Estimates for ideal, clean interfaces

formula; theory; remark; W_sep [J m-2]
I4mm BaSrTi2O6(110) [perovskite (100)] with a Fm-3m Cu(100) overlayer; ML-estimated r²SCAN+rVV10; this method failed a lab check: work of separation; 1.42
P6/mmm NbB2(10-11) on Im-3m Ir3Ge7(110); ML-estimated r²SCAN+rVV10; -; 2.39
Im-3m V(110) on P2/c ScNbO4(110); ML-estimated r²SCAN+rVV10; this method failed a lab check: work of separation; 2.59
Fm-3m Ni(100) with a Pm-3m FeNi3(111) overlayer; ML-estimated r²SCAN+rVV10; -; 4.28